At the ML-r2SCAN with HSE06 band edges level, the Er–ZnO (000-1) interface (remark: this method failed a lab check; 4f levels left out) shows an electron barrier of -0.10 eV.
According to ML-r2SCAN with HSE06 band edges, the Ni2In3–CdTe (001) interface (remark: this method failed a lab check) has an electron barrier of 0.32 eV.
According to ML-r2SCAN with HSE06 band edges, the MoNi3–AlN (0001) interface (remark: this method failed a lab check) has an electron barrier of 2.74 eV.
At the ML-r2SCAN with HSE06 band edges level, the Rh–6H-SiC (0001) interface (remark: this method failed a lab check) shows an electron barrier of 1.70 eV.
At the ML-r2SCAN with HSE06 band edges level, the PdGa5–CdSe (000-1) interface (remark: this method failed a lab check) shows an electron barrier of -0.10 eV.
At the ML-r2SCAN with HSE06 band edges level, YGa6 on AlGaN2(0001) (remark: this method failed a lab check) shows an electron barrier of 1.56 eV.
According to ML-r2SCAN with HSE06 band edges, the Zr2Cu–BeTe (001) interface (remark: this method failed a lab check) has an electron barrier of 1.53 eV.
At the ML-r2SCAN with HSE06 band edges level, the Mo2N–Si (111) interface, with segregated Al (remark: this method failed a lab check) shows an electron barrier of 0.55 eV.